Crystal & Space group & Case & Method & Activation barrier for hopping [eV] \\
\hline
cubic lanthanum gallate & - & oxygen diffusion via vacancies, ion charge: -2, path: the easiest & ML-r2SCAN on a learned potential's paths & 0.32 \\
SrLa$_{5}$N$_{6}$ & C2/m & lanthanum diffusion via vacancies, path: the easiest & ML-r2SCAN on a learned potential's paths & 1.73 \\
Ag$_{3}$Te$_{4}$ & R$\bar{3}$m & tellurium diffusion via vacancies, path: the easiest & ML-r2SCAN+rVV10 on a learned potential's paths & 0.67 \\
SrNiP$_{2}$O$_{7}$ & P2$_{1}$/c & phosphorus diffusion via vacancies, ion charge: 2, path: the easiest & ML-r2SCAN+U on a learned potential's paths & 2.12 \\
Bi$_{2}$Te$_{4}$O$_{11}$ & C2/c & bismuth diffusion via vacancies, ion charge: 3, path: the easiest & ML-r2SCAN on a learned potential's paths & 1.88 \\
cubic indium nitride & - & nitrogen diffusion via vacancies, ion charge: -3, path: the easiest & ML-r2SCAN on a learned potential's paths & 2.04 \\
YMg$_{4}$Fe$_{2}$SbPd$_{16}$ & Pmma & iron diffusion via vacancies, path: the easiest & ML-r2SCAN on a learned potential's paths & 1.29 \\
Ru$_{21}$Ga$_{2}$Fe$_{6}$ & Fm$\bar{3}$m & ruthenium diffusion via vacancies, path: the easiest & ML-r2SCAN on a learned potential's paths & 1.81 \\